Machine-learning estimates, not calculations

formula & space group & system & functional & migration barrier [eV] \\
\hline
zinc-blende ZnS & F-43m & Ge interstitial migration, q=+4 & ML-r²SCAN & 1.86 \\
3C-silicon carbide & F-43m & vanadium interstitial migration, q=+1 & ML-HSE06 & 2.86 \\
wurtzite aluminum nitride & P6₃mc & diffusion of N-site Te via N vacancies, q=+4 & estimated r²SCAN & 3.53 \\
Y2O3 & Ia-3 & B migration by the interstitial mechanism, bixbyite, charge -1 & estimated r²SCAN & 1.83 \\
θ-alumina & C2/m & Sb interstitial migration, q=+3 & estimated r²SCAN & 1.4 \\
wurtzite zinc oxide & P6₃mc & diffusion of Zn-site Fe via Zn vacancies, q=0 & ML-predicted HSE06 & 1.58 \\
ZnTe & F-43m & I migration by the vacancy mechanism, zinc-blende, on Te's site, paired with a vacancy of Te, charge +1 & ML-estimated r²SCAN & 1.98 \\
monoclinic zirconia & P2₁/c & diffusion of Zr-site Cu via Zr vacancies, q=-6 & ML-estimated r²SCAN & 2.22 \\